Values estimated by a neural network for materials that may not exist (not calculations):

ML-r2SCAN+rVV10 with HSE06 band edges run on Cu₃Au(111)–scheelite-type BaWO₄(001) interface finished: electron barrier = 2.30 eV
ML-r2SCAN+rVV10 with HSE06 band edges run on Ni(111)–monazite-type LaPO₄(010) interface finished: electron barrier = 3.64 eV
ML-r2SCAN+rVV10 with HSE06 band edges run on Ni(001)–rock salt-type NaCl(110) interface finished: electron barrier = 2.27 eV
ML-r2SCAN+rVV10 with HSE06 band edges run on Co(0001) on MgO(110) (rock salt structure) finished: electron barrier = 3.01 eV
ML-r2SCAN+rVV10 with HSE06 band edges run on Tl(0001)–fluorite-type CeO₂(110) interface finished: electron barrier = 0.98 eV
ML-r2SCAN+rVV10 with HSE06 band edges run on Ag(001) on CaTiO3(100) (orthorhombic perovskite structure) finished: electron barrier = 0.23 eV
ML-r2SCAN+rVV10 with HSE06 band edges run on Rh(111) on LaScO3(010) (orthorhombic perovskite structure) finished: electron barrier = 3.49 eV
ML-r2SCAN+rVV10 with HSE06 band edges run on Pd(001) on Y2Si2O7(110) (thortveitite structure) finished: electron barrier = 3.06 eV
ML-r2SCAN+rVV10 with HSE06 band edges run on Y(0001) on LaAlO3(10−10) (rhombohedral perovskite structure) finished: electron barrier = 1.01 eV
ML-r2SCAN+rVV10 with HSE06 band edges run on Cu(111)–antifluorite-type Li₂O(111) interface finished: electron barrier = 5.14 eV
ML-r2SCAN+rVV10 with HSE06 band edges run on Os(0001)–orthorhombic perovskite-type LaInO₃(100) interface finished: electron barrier = 1.58 eV
ML-r2SCAN+rVV10 with HSE06 band edges run on TiN(001)–Pb-terminated tetragonal perovskite-type PbTiO₃(100) interface finished: electron barrier = 0.48 eV
ML-r2SCAN+rVV10 with HSE06 band edges run on Zn(0001) on WO3(010) (monoclinic tungsten trioxide structure) finished: electron barrier = 0.12 eV
ML-r2SCAN+rVV10 with HSE06 band edges run on V(110)–zircon-type ZrSiO₄(101) interface finished: electron barrier = 1.88 eV
ML-r2SCAN+rVV10 with HSE06 band edges run on NiAl(110) on ZnTiO3(10−14) (ilmenite structure) finished: electron barrier = 1.16 eV
ML-r2SCAN+rVV10 with HSE06 band edges run on Pt(001) on Ca-ended CaZrO3(010) (orthorhombic perovskite structure) finished: electron barrier = 2.54 eV
ML-r2SCAN+rVV10 with HSE06 band edges run on Ru(0001)–zircon-type HfSiO₄(100) interface finished: electron barrier = 2.89 eV
ML-r2SCAN+rVV10 with HSE06 band edges run on Ag(001)–β-NaFeO2-type LiGaO₂(010) interface finished: electron barrier = 1.82 eV
ML-r2SCAN+rVV10 with HSE06 band edges run on Ni(001)–Ga₂O₃(112̄0) (corundum type) interface finished: electron barrier = 0.88 eV
ML-r2SCAN+rVV10 with HSE06 band edges run on Al(111)–In₂O₃(110) (bixbyite type) interface finished: electron barrier = -0.49 eV
ML-r2SCAN+rVV10 with HSE06 band edges run on Y(0001)–β-YF3-type YF₃(010) interface finished: electron barrier = 2.55 eV
ML-r2SCAN+rVV10 with HSE06 band edges run on NiAl(110)–lithium niobate-type LiNbO₃(112̄0) interface finished: electron barrier = 0.75 eV
ML-r2SCAN+rVV10 with HSE06 band edges run on Au(001)–GeO₂(100) (rutile type) interface finished: electron barrier = -0.17 eV
ML-r2SCAN+rVV10 with HSE06 band edges run on Sb(0001)–ZrO₂(001) (tetragonal zirconia type) interface finished: electron barrier = 1.40 eV
ML-r2SCAN+rVV10 with HSE06 band edges run on TiN(001)–rock salt-type CaO(110) interface finished: electron barrier = 1.40 eV
ML-r2SCAN+rVV10 with HSE06 band edges run on Cu(111) on Ga2O3(010) (β-gallia structure) finished: electron barrier = 1.35 eV
ML-r2SCAN+rVV10 with HSE06 band edges run on Al(111)–scheelite-type CaWO₄(001) interface finished: electron barrier = 0.79 eV
ML-r2SCAN+rVV10 with HSE06 band edges run on W(110)–A-type sesquioxide-type La₂O₃(0001) interface finished: electron barrier = 1.45 eV
ML-r2SCAN+rVV10 with HSE06 band edges run on V(110)–matlockite-type LaOCl(001) interface finished: electron barrier = 1.32 eV
ML-r2SCAN+rVV10 with HSE06 band edges run on Pt(001)–wolframite-type ZnWO₄(010) interface finished: electron barrier = 1.19 eV
ML-r2SCAN+rVV10 with HSE06 band edges run on Pd(111)–Li-terminated γ-LiAlO2-type LiAlO₂(101) interface finished: electron barrier = 3.38 eV
ML-r2SCAN+rVV10 with HSE06 band edges run on Sn(100)–rutile-type ZnF₂(110) interface finished: electron barrier = 0.92 eV